Rough figures, taken from calculations and perturbed at random

wurtzite GaN, complex of one Li atom in place of a host Ga atom and C on the Ga sublattice at nearest-neighbour separation
functional: approximate HSE06
0/-1 thermodynamic level (from VBM): 1.58 eV

monoclinic HfO2, substitutional Zr on the Hf sublattice beside Sr on the Hf site
functional: approximate HSE06
binding energy of the pair in charge state -2: 0.24 eV